Compound & Space group & System & Functional & Energy of chlorine adsorption with the Heyd–Scuseria–Ernzerhof (HSE06) functional [eV] \\
\hline
monoclinic AgMn(PO4)2 & P2_1/c, No. 14 & (100) facet & an ML model of the study of adsorption in HSE06 (starting from r2SCAN's structures) & 0.88 \\